Surrogate-model predictions for real and hypothetical materials (not calculations).

With ML-RPBE, we obtain for a (100)-oriented CrTi<sub>4</sub>N<sub>5</sub> surface (I4/mmm, tetragonal) an adsorption energy of CO by RPBE of -0.55 eV.
Calculations on a (001)-oriented Ti<sub>6</sub>Al<sub>12</sub>NiRu<sub>2</sub>Pt<sub>3</sub> surface (P2/m, monoclinic) with ML-RPBE yield an adsorption energy of C by RPBE of 2.00 eV.
Calculations on a (221)-oriented Pd<sub>2</sub>NbGa surface (Fm-3m, cubic) with ML-RPBE yield an adsorption energy of OH by RPBE of -0.98 eV.
Calculations on a (10-10)-oriented BiKS<sub>2</sub> surface (P3<sub>1</sub>21, trigonal) with an ML model of the study of adsorption in HSE06+D4 (starting from r2SCAN+rVV10's structures) yield an adsorption energy of S by HSE06+D4 of 0.26 eV.
With ML-RPBE, we obtain for a (110)-oriented TiW<sub>3</sub> surface (Fm-3m, cubic) an adsorption energy of OH by RPBE of -1.44 eV.
Calculations on the (210) surface of Cd4HgTe5 (I-4) with ML-RPBE yield an adsorption energy of CO by RPBE of -0.07 eV.
Calculations on the (010) surface of Ba3RuN3 (Iba2) with ML-RPBE yield an adsorption energy of O by RPBE of -1.06 eV.
Calculations on a (10-13)-oriented Ba<sub>2</sub>IrGa<sub>6</sub> surface (P-3m1, trigonal) with ML-RPBE yield an adsorption energy of O by RPBE of -0.87 eV.
Calculations on a (011)-oriented ErPtSi surface (Pnma, orthorhombic) with ML-RPBE yield an adsorption energy of H by RPBE of -0.41 eV.
Calculations on a (131)-oriented Pd<sub>5</sub>Mg surface (Cmmm, orthorhombic) with ML-RPBE yield an adsorption energy of H by RPBE of -0.45 eV.
With an ML model of the study of adsorption in HSE06 (starting from r2SCAN's structures), we obtain for a (130)-oriented Pt<sub>3</sub>MgC surface (Cmcm, orthorhombic) an adsorption energy of H by HSE06 of -0.74 eV.
With ML-RPBE, we obtain for a (100)-oriented YFe<sub>4</sub>P<sub>12</sub> surface (Im-3, cubic) an adsorption energy of CO by RPBE of -1.43 eV.